Calculated results with some random noise added

monoclinic HfO₂ [P2₁/c], complex formed by O-site N and Hf-site Sn by approximate HSE06 hybrid DFT => E_bind (N_O[−] + Sn_Hf[0] -> (N_O-Sn_Hf)[−], energy cost of separating the pair) 0.25 eV
wurtzite GaN, complex formed by Ga-site Be and Ga-site Be by approximate HSE06 hybrid DFT (remark: the host may rearrange around Be_Ga–Be_Ga(+1)) => E_bind (Be_Ga[0] + Be_Ga[0] + h⁺ -> (Be_Ga-Be_Ga)[+], energy cost of separating the pair) 1 eV
3C-SiC [F-43m], B on Si's site next to P on Si's site by approximate HSE06 hybrid DFT => E_bind (Fermi level at the valence band maximum, energy cost of separating the pair) 0.35 eV